These calculated values have been blurred a little, so none is exact

A complex of a Nb-for-Hf substitution and a N-for-O substitution in monoclinic HfO2 was studied in approximate HSE, where its charge-state transition level (3+/0) referenced to the VBM equals 1.15 eV. A missing La atom in rhombohedral LaAlO3 was studied in approximate HSE, where its acceptor ionization energy (0/1−) equals 0.49 eV. Y on Al's site next to Zr on Al's site in wurtzite AlN (P63mc) was studied in approximate HSE, where its acceptor ionization energy (0/1−) equals 4.91 eV. Within approximate HSE, a complex of a N-for-O substitution and a F-for-O substitution in hafnon (HfSiO4) (remark: the host may rearrange around F_O–N_O(-2)) is found to have a charge-state transition level (0/2−) referenced to the VBM of 6.24 eV. Fe on Ga's site next to S on O's site in beta-Ga2O3 (C2/m) was studied in approximate HSE (remark: Fe_Ga–S_O(+4) may not be converged), where its charge-state transition level (4+/2+) referenced to the VBM equals 1.09 eV. Within approximate HSE, a complex of a missing In atom and a Zn-for-Ga substitution in CuAu-I ordered InGaAs2 (ordered alloy structure) (remark: Zn_Ga–v_In(0) can rearrange into a lower defect; the host may rearrange around Zn_Ga–v_In(0); the host may rearrange around Zn_Ga–v_In(-2); at or just beyond a band edge in HSE06) is found to have a charge-state transition level (0/2−) referenced to the VBM of 0.91 eV. A complex of the Be interstitial and an Al-for-Ga substitution in hexagonal GaN was studied in approximate HSE (remark: at or just beyond a band edge in HSE06), where its charge-state transition level (2+/1+) referenced to the VBM equals 2.72 eV. Ge on Al's site next to interstitial H in alpha-Al2O3 (R-3c) was studied in approximate HSE, where its charge-state transition level (1−/2−) referenced to the VBM equals 6.41 eV. A complex of a missing Ga atom and a Sn-for-Ga substitution in zinc-blende GaAs (F-43m) was studied in approximate HSE (remark: Sn_Ga–v_Ga can rearrange into a lower defect), where its acceptor ionization energy (0/1−) equals 0.18 eV. A complex of an O-for-S substitution and a C-for-S substitution in 2H-MoS2 (P63/mmc) was studied in approximate HSE (remark: C_S–O_S(-1) has its parts in two layers; at or just beyond a band edge in HSE06), where its charge-state transition level (1−/2−) referenced to the VBM equals 1.55 eV. Al on Y's site next to Hf on Y's site in cubic Y2O3 (Ia-3) was studied in approximate HSE, where its charge-state transition level (1+/0) referenced to the VBM equals 4.99 eV. A complex of an O-for-C substitution and an Al-for-Si substitution in 4H-SiC (P63mc) was studied in approximate HSE, where its acceptor ionization energy (0/1−) equals 2.6 eV. Within approximate HSE, a complex of Te at a substitutional site and Bi at a substitutional site in diamond cubic Si (Fd-3m) is found to have a charge-state transition level (3+/1+) referenced to the VBM of -0.12 eV. A N-for-O substitution in A-La2O3 was studied in approximate HSE (remark: N_O(+4) may not be converged; the host may rearrange around N_O(+2)), where its charge-state transition level (4+/2+) referenced to the VBM equals 1.73 eV. A N-for-O substitution in zircon (ZrSiO4) was studied in approximate HSE, where its acceptor ionization energy (0/1−) equals 2.37 eV. A complex of a missing O atom and a Li-for-Zn substitution in InGaZnO4 (P2/m) (ordered alloy structure) was studied in approximate HSE, where its charge-state transition level (1+/1−) referenced to the VBM equals 3.12 eV.